Machine-learning estimates, not calculations

Q: What does ML-HSE06 give for the Ni$_\text{i}$-F$_\text{i}$ associate in HfO$_2$ (Pca2$_1$)?
A: The E$_{bind}$ (neutral pair from neutral constituents, positive = bound) is 2.54 eV.

Q: What does surrogate HSE06 give for the Co$_\text{i}$-Sc$_\text{Si}$ associate in Si?
A: The E$_{bind}$ (Sc$_\text{Si}^{0}$ + Co$_\text{i}^{+}$ ⇌ (Sc$_\text{Si}$–Co$_\text{i}$)$^{+}$, positive = bound) is 0.66 eV.

Q: What does estimated HSE06 give for the Ga$_\text{Si}$-Fe$_\text{C}$ associate in 4H-CSi?
A: The E$_{bind}$ (Fe$_\text{C}^{2+}$ + Ga$_\text{Si}^{-}$ ⇌ (Fe$_\text{C}$–Ga$_\text{Si}$)$^{+}$, positive = bound) is 1.67 eV.

Task: estimate the ML-estimated HSE06 result for the Li$_\text{Al}$-As$_\text{Al}$ associate in corundum (Al$_2$O$_3$).
Answer: E$_{bind}$ (As$_\text{Al}^{2+}$ + Li$_\text{Al}^{2-}$ ⇌ (As$_\text{Al}$–Li$_\text{Al}$)$^{0}$, positive = bound) 2.06 eV